thallium oxide (Tl$_2$O) in P6$_3$/mmc / ML-DFT-HSE06 / estimated energy gap 0.9 eV
Mn6Bi2S9 in P-31m / ML-HSE06, on the structure from r2SCAN+rVV10 / high-frequency dielectric constant 9
CaI2·6H2O in P321 / ML-r2SCAN+rVV10 (remark: without LO-TO splitting) / top zone-centre optical mode 3748 cm-1
Cs$_4$V$_2$O$_5$S$_2$ in C2/m / ML-DFT-r2SCAN / electron band mass 4 m0
rubidium lanthanum actinium sulfide (Rb$_3$LaAc$_2$S$_6$) in C2/m / ML-r2SCAN+rVV10 / hole effective mass 2.1 m0
Ta2MgB6 in Pmmn / ML-DFT-r2SCAN / formation energy per atom -0.6 eV atom⁻¹
amorphous Ge-Sc-O (cation ratio Ge:Sc = 83:17) / ML-DFT-r2SCAN (remark: a learned potential made the glass) / formation energy per atom -2.3 eV atom⁻¹
4H-SiC/a-FeLaO$_3$ interface / ML-r2SCAN with hybrid band edges (remark: a learned potential made the glass; this method failed a lab check) / conduction band offset (FeLaO$_3$ relative to 4H-SiC) 0.2 eV